A fitted model's guesses for known or invented materials:

| Formula | Symmetry | System | Theory | WF [eV] |
|---|---|---|---|---|
| Ag<sub>3</sub>Ca | R-3m, No. 166 | (11-20) facet | ML-r2SCAN | 3.7 |